Read every value below as a machine-learned estimate of what the stated method would give, not as a calculation or measurement. Some random noise has been added.

The ML-estimated r2SCAN+rVV10 functional places the work of adhesion (energy per area to part the interface into relaxed surfaces, leaving the impurity where the energy is lower) for In(101) bonded to rock salt-type HfN(001) with 8.9 atoms of S per square nanometre in between (remark: this method has passed no lab check, and failed one on pairs that react) at 1.79 J/m².
Note that the ML-estimated r2SCAN+rVV10 separation energy per unit area (after relaxation, impurity kept on the side that minimizes the energy) for an interface holding F at 1/2 monolayer coverage between W(110) and NaF(001) (rock salt structure) (remark: this method failed a lab check: a work of adhesion's change between two substrates) is 0.5 J/m².
For a system consisting of a layer of Mg(0001) on a substrate of rhombohedral MoB2-type MoB2(10-14) with a sheet density of 8.6e14 N atoms per cm² sandwiched between them (remark: this method has passed no lab check, and failed one on pairs that react), the ML-estimated r2SCAN+rVV10 relaxed film-substrate work of separation is 2.60 J/m².
For an overlayer of Ag(111) on LaAlO3(10-14) (rhombohedral perovskite structure) with N at a coverage of 1/3 ML at the buried interface (remark: not checked against measurements), the work of separation (relaxed, with the impurity staying on whichever surface gives the lower energy) at the ML-estimated r2SCAN level of theory is 0.6 J/m2.
